Estimated by a model fitted to DFT

4H-SiC (P63mc), interstitial vanadium (V, which isn't a vacancy) next to interstitial vanadium (V, which isn't a vacancy) by ML-predicted HSE (remark: shallow levels aren't counted) → transition level above valence band (+2/+1) 1.7 eV
β-Ga2O3, N_O-Co_i pair by ML-HSE06 (remark: shallow levels aren't counted) → thermodynamic +1/0 level above the valence band 3.18 eV
θ-Al2O3, Be on Al's site next to P on O's site by ML-estimated HSE06 (remark: shallow levels aren't counted) → thermodynamic charge transition level (-1/-2) from the valence band 4.08 eV
monoclinic HfO2, substitutional Si on the Hf site adjacent to Li at an interstitial site by ML-predicted HSE06 (remark: shallow levels aren't counted) → energy of the +1/0 transition above the valence band top 4.52 eV
wurtzite AlN, potassium atom at an interstitial site beside a lanthanum atom occupying an aluminum site by estimated HSE06 (remark: shallow levels aren't counted) → position of the +1/-1 level above the VBM 5.35 eV
α-quartz SiO2, Be_Si-Nb_Si complex by ML-predicted HSE06 (remark: shallow levels aren't counted) → +1/0 ionization level above the VBM 1.26 eV
zinc-blende GaAs (F-43m), complex of the Y-on-Ga substitution and a single H interstitial at nearest-neighbour separation by ML-estimated HSE06 (remark: shallow levels aren't counted) → (+1/-1) level measured from the valence band maximum 0.88 eV
hexagonal GaN, nearest-neighbor pair of an iron atom at an interstitial site and hafnium in place of one gallium atom by ML-HSE06 (remark: shallow levels aren't counted) → ε(+2/+1) − E_V 2.04 eV
monoclinic ZrO2, F in place of one O atom next to In in place of one Zr atom by ML-predicted HSE06 (remark: shallow levels aren't counted) → transition level above valence band (0/-2) 5.01 eV
Hf0.5Zr0.5O2 in hafnia's polar orthorhombic form, with Hf and Zr in alternate (001) planes, O vacancy next to interstitial Cr by ML-estimated HSE06 (remark: shallow levels aren't counted) → transition level for +5/+4 relative to the VBM 1.64 eV
diamond cubic Si (Fd-3m), one Si atom in an interstitial position paired with a single Ni interstitial at nearest-neighbour distance by ML-HSE06 (remark: shallow levels aren't counted) → (0/-1) level measured from the valence band maximum 1.04 eV
h-BN, 1NN complex of substitutional As on the B site with the Na interstitial by surrogate HSE06 (remark: shallow levels aren't counted) → thermodynamic +3/+2 level above the valence band 1.15 eV
wurtzite ZnO, extra Zn atom between lattice sites paired with the In-on-Zn substitution at nearest-neighbour distance by ML-HSE06 (remark: shallow levels aren't counted) → +3/+1 thermodynamic level (from VBM) 2.22 eV
bixbyite In2O3 (Ia-3), Fe on In's site next to a vacancy of O by ML-HSE06 (remark: shallow levels aren't counted) → ε(+2/+1) above the valence band maximum 1.33 eV